Formula; Space group; Method; Heat of formation [eV/atom]
MgNbIr2; P4/mmm; ML-r²SCAN; -0.57